Estimated by a model fitted to DFT

monoclinic ZrO2, nearest-neighbor pair of antimony substituting for zirconium and barium replacing a zirconium atom by ML-estimated HSE06 -> binding energy of the +1 complex 0.52 eV